V8Se12S3O9 in Pm was studied in ML-r2SCAN+rVV10, where its shear modulus of elasticity equals 18.7 GPa.
Within ML-r2SCAN+rVV10, the (001) MnTeO3 surface in Pnma is found to have an ionization energy of 5.06 eV.
Within ML-RPBE, the (0001) MgUN2 surface in R-3m is found to have an adsorption energy of atomic nitrogen at the GGA-RPBE level of 0.06 eV.
Within ML-r2SCAN, Ba3Pu2Zr6As3O10 in P63/mmc is found to have a bulk elastic modulus of 117 GPa.
Within an ML model of the study of a defect (r2SCAN, against HSE06's band edges), thallium substituting for lead in Pb2ZrGeO6 in I4mm (remark: further charges may be stable) is found to have a formation energy of the defect with the Fermi level at mid-gap, under growth conditions that favour it of 0.00 eV.
The (311) surface of SrCaZn2 in Fm-3m was studied in ML-r2SCAN, where its surface formation energy equals 0.67 J m-2.
Palladium substituting for tin in MgBeSn2P4 in I-4 was studied in ML-r2SCAN with HSE06 band edges (remark: further charges may be stable), where its (0/1−) level relative to the valence band maximum equals 0.96 eV.
Ba3Zr2Ga2Si2S9 in P21/m was studied in ML-r2SCAN+rVV10, where its shear modulus of elasticity equals 27.9 GPa.
Within ML-r2SCAN with HSE06 band edges, LaSi on 4H-SiC(000-1) (remark: this method failed a lab check) is found to have a barrier height ΦBn of 2.07 eV.
Ir8Pd2P in C2/m was studied in ML-r2SCAN+rVV10, where its heat of formation equals -0.02 eV per atom.
Within an ML model of the study of a defect (r2SCAN, against HSE06's band edges), scandium substituting for gallium in Zn2GaPN4 in I-4 (remark: further charges may be stable) is found to have a formation energy of the defect with the Fermi level at mid-gap, under growth conditions that favour it of 1.02 eV.
Within ML-r2SCAN+rVV10 with HSE06 band edges, the tetragonal TlInTe2 (110)/tetragonal ZrO2 (001) heterojunction is found to have a barrier height for holes going from the film to the substrate of 3.97 eV.
Mn2HF3 in P21/c was studied in ML-HSE06, where its ion-clamped dielectric constant equals 2.59.
the (110) Zr2Mg surface in I4/mcm was studied in ML-r2SCAN, where its workfunction equals 3.53 eV.
Mn2AlZnFe2Ni18 in Pm was studied in ML-PBEsol, where its electrical resistivity at 300 K equals 6.2 uOhm cm.
the Ba0.5Sr0.5Hf0.25Ge0.75O3/Ca0.5Pb0.5ZrO3 interface on a (001) CaGeO3 substrate was studied in an ML model of a dielectric-dependent hybrid + spin-orbit coupling (remark: this method failed a lab check), where its barrier height for electrons going from the first layer to the second layer equals 1.22 eV.
Within ML-r2SCAN+rVV10, bilayer Cr3Te4 (remark: this method failed a lab check) is found to have a separation work of 0.390 J m-2.
Within ML-HSE06, gold substituting for oxygen in ScAl2MoO6 in P-3m1 (remark: further charges may be stable) is found to have a (1+/0) level relative to the valence band maximum of 1.65 eV.
Within ML-r2SCAN, Ba in an hcp Co matrix (T = 700 K) is found to have a free energy change per solute atom on segregation from the bulk to grain boundaries of -2.05 eV.
Interstitial H in Mg12Cd4Se15 in I-43m was studied in an ML model of the study of a defect (r2SCAN, against HSE06's band edges) (remark: further charges may be stable), where its formation energy of the defect with the Fermi level at mid-gap, under growth conditions that favour it equals 1.56 eV.
the interface between Cu (001) and YPO4 (100) was studied in ML-r2SCAN+rVV10 with HSE06 band edges, where its barrier height ΦBn equals 3.47 eV.
Within ML-r2SCAN, Zn3GeSe2F6 in C2 (remark: without LO-TO splitting) is found to have a highest phonon wavenumber at q = 0 (without LO–TO splitting) of 614 cm⁻¹.
Ba3Ca3Mg2Zn in I4mm was studied in ML-r2SCAN, where its free-carrier plasma frequency equals 2.43 eV.
The zinc self-interstitial in Rb2ZnSe2 in Ibam was studied in ML-HSE06 (remark: further charges may be stable), where its (1+/0) level relative to the valence band maximum equals 1.86 eV.
Within ML-HSE06, the (100) Rh2HfO5 surface in Cmcm (from the bulk band edges) is found to have an ionization energy of 5.71 eV.
MgSb2O6 in P-31m was studied in ML-r2SCAN, where its hole mass equals 3.9 mₑ.
amorphous Al25.1Ge13.5O54.6N6.7 was studied in an ML model of a learned potential, where its density equals 3.35 g/cc.
Within ML-r2SCAN+rVV10, amorphous magnesium-antimony-tellurium-selenium (16 at.% Mg, 31 at.% Sb, 13 at.% Te and 40 at.% Se) (remark: a learned potential made the glass) is found to have a modulus of elasticity of 26.2 GPa.
Rb3Pb2Se8 in R-3m was studied in ML-r2SCAN+U+rVV10, where its heat of formation equals -0.65 eV per atom.
Within ML-PBEsol+U, LiFe3(SeO4)2(OH)6 in C2 is found to have an ion-clamped dielectric constant of 4.15.
Within ML-r2SCAN, the (001) H20C13NO2 surface in P21 (from the bulk band edges) is found to have an ionization energy of 4.83 eV.
Within ML-r2SCAN+rVV10, amorphous W/Sc/La-doped Al2O3 (4 cation % W, 3 cation % Sc and 2 cation % La) (remark: a learned potential made the glass) is found to have a formation energy per atom (E_form) of -3.20 eV per atom.